CoS8 (P-62m)
functional: ML-r²SCAN
interband ε2 (0.5 eV): 6.4

Co4Ni3Sn9Pt8 (P42nm)
functional: ML-r²SCAN
interband ε2 (0.5 eV): 74